Provenance: each value below was estimated by a machine-learned model emulating the named method, and none was calculated or measured. Some random noise has been added.

The estimated DFT-HSE06 value of the pairing energy (isolated neutral defects minus neutral pair, positive if bound) for the Zn_W substitutional defect in the first coordination shell of an extra Au atom on the monolayer in 1L WS2 is 1.8 eV.
We consider C substituting for Ge at the junction of TiNiGa and Ge(110) (remark: an idealized interface), for which the estimated DFT-r2SCAN segregation energy (best interface site versus semiconductor bulk, negative values favour pile-up) is -2.59 eV.
In the case of interstitial Ag at the interface between Hf5Si3 and SiGe(110) (remark: an idealized interface), the minimum segregation energy (interface minus semiconductor interior, at the most favourable site) from estimated DFT-r2SCAN is -1.7 eV.
System: the V(110)-on-HfC(110) interface carrying B at a coverage of 0.40 ML (remark: this method has passed no lab check, and failed one on pairs that react); functional: estimated r2SCAN+rVV10; interfacial work of separation: about 5.20 J/m2.
With the estimated DFT-HSE06 functional, the binding energy (positive if they attract) (between neutral defects) for the S–Al complex (S_i–Al_Si) in zinc-blende Si0.5Ge0.5 (an ordered alloy) works out to 0.5 eV.
The binding energy (positive if bound) for neutral pair from neutral constituents that estimated DFT-HSE06 assigns to the Pt-Nb pair (Pt_Si–Nb_i) in zincblende SiGe (modeled as an ordered alloy) is 1.8 eV.
The estimated DFT-r2SCAN segregation energy (best interface site versus semiconductor bulk, negative values favour pile-up) for one Sc atom in an interstitial position at the buried interface of SrGe-covered Si(110) (remark: an idealized interface) is -1.9 eV.
For a substitutional Ba impurity adjacent to a substitutional B impurity in diamond cubic Si (Fd-3m), the pairing energy for neutral pair from neutral constituents (positive if bound) expected from estimated DFT-HSE06 is 1.03 eV.
Estimated DFT-r2SCAN puts the segregation energy (best interface site versus semiconductor bulk, negative values favour pile-up) for an interstitial vanadium atom at the buried interface of a-Hf0.7Al0.3O1.59N0.18-covered SiGe(001) (remark: an idealized interface; a learned potential made the glass) at -0.1 eV.
The table lists the estimated DFT-r2SCAN segregation energy (best interface site versus semiconductor bulk, negative values favour pile-up) for a-AlO1.29N0.14 on Si(001) with interstitial O at the interface (remark: an idealized interface; a learned potential made the glass) as -1.3 eV.
In estimated r2SCAN+rVV10, the relaxed work of separation (impurity left on the energetically preferred surface) associated with CuAu(101) on Ta2C(01-11) with 9.6 atoms of Cl per square nanometre trapped beneath the film (remark: this method has passed no lab check, and failed one on pairs that react) is about 0.6 J/m2.
We consider the Pt(111)/corundum-type Al2O3(11-20) interface with 1.1e15 C atoms per square centimetre (remark: not checked against measurements), for which the estimated DFT-r2SCAN work of separation is 0.2 J/m2.
System: a vacancy whose nearest neighbours include two N in Si with one Na atom in an interstitial position attached; functional: estimated DFT-HSE06; neutral-interstitial binding energy: 3.28 eV.
The estimated DFT-r2SCAN result for the interface segregation energy (lowest-energy interface site minus semiconductor bulk site) of interstitial Cl located at the Si(001)/a-La0.8Si0.2O1.6 boundary (remark: an idealized interface; a learned potential made the glass) is -5.3 eV.
The estimated DFT-r2SCAN functional places the minimum segregation energy (interface minus semiconductor interior, at the most favourable site) for an extra Mn atom between lattice sites at the interface of HfGe on Si(111) (remark: an idealized interface) at -3.42 eV.
We consider a vacancy with two Be and one S on neighbouring lattice sites in α-germanium (remark: all defects neutral), for which the estimated DFT-HSE06 total cluster binding energy is 3.6 eV.
Checked the estimated r2SCAN+rVV10 work of separation after relaxation for a film of Bi(0001) on Pd2Si(0001) with B at an areal density of 11.8 nm^-2 at the interface (remark: this method has passed no lab check, and failed one on pairs that react) and got 0.62 J/m2.
Estimated attachment energy (one extra neutral interstitial joining a neutral cluster, positive if bound) for the H_i defect trapped by a cluster of one Ge substituted next to a vacancy in silicon (estimated DFT-HSE06): about 2.73 eV.
